A fitted model's guesses for possibly hypothetical materials (not first-principles results).

ML-DFT (r2SCAN) run on orthorhombic Mg2TaN3 (space group Cmc21) finished: effective hole mass = 1.9 m_e
ML-DFT (r2SCAN) run on (2 1 1) cubic In2GePt surface (space group Fm-3m) finished: surface energy per unit area = 0.5 J/m²
ML-r2SCAN+rVV10 run on melt-quenched amorphous CaSiOxNy (Ca:Si = 72:28, O:N = 10:90) (remark: a learned potential made the glass) finished: energy of formation = -1.5 eV atom⁻¹
ML-DFT (r2SCAN) run on (1 5 0) orthorhombic Y2Pd5Sn3 surface (space group Cmc21) finished: surface energy per unit area = 1.2 J/m²
ML-r2SCAN+rVV10 run on Ca2Mg2Be4Se5S3 (space group P21) finished: ΔEf = -1.4 eV atom⁻¹
ML-r2SCAN+rVV10 run on Mg5SiSb2 (space group I-4m2), at 300 K finished: phonon thermal conductivity of the isotopically pure crystal = 2.6 W/mK
ML-HSE06+SOC run on GaAs0.5Sb0.5/In0.25Ga0.75As0.25Sb0.75 on GaAs(001) (remark: this method failed a lab check) finished: conduction-band edge of the second layer above that of the first layer = -0.2 eV
ML-r2SCAN+rVV10 run on monoclinic V2I3Br (space group C2/m) finished: effective hole mass = 6 m_e
ML-r2SCAN with hybrid band edges run on amorphous Y0.6Pr0.4O0.91N0.39/WS2 monolayer insulator-semiconductor interface (remark: a learned potential made the glass; this method failed a lab check; 4f levels left out) finished: CBO (barrier for electrons) = 2.3 eV
ML-hybrid DFT (HSE06) run on cubic Fr2LiYI6 (space group Fm-3m) finished: estimated Eg = 4.0 eV
ML-DFT (r2SCAN) run on perovskite PrRuO3 finished: bulk modulus B = 195 GPa
ML-DFT (r2SCAN) run on orthorhombic Li2CuSnBS5 (space group C2221) finished: average electron effective mass = 0.6 m_e
ML-r2SCAN+rVV10 with HSE06 band edges run on Pm-3m NiAl(110) on Pmc21 AlInN2(100) [wurtzite (11-20)] (remark: this method failed a lab check) finished: Schottky barrier height for electrons = 0.6 eV
ML-hybrid DFT (HSE06) run on melt-quenched amorphous Al0.55Ta0.33Si0.12O1.89 (remark: a learned potential made the glass) finished: estimated Eg (with band tails) = 5.0 eV
ML-DFT (r2SCAN) run on amorphous B76Mg13Al7Sr4 oxynitride with 20% N (remark: a learned potential made the glass) finished: static dielectric constant ε0 = 5.5
ML-r2SCAN, with HSE06's ε∞ run on triclinic Nd2Ge3O9 (space group P-1) finished: static k value = 14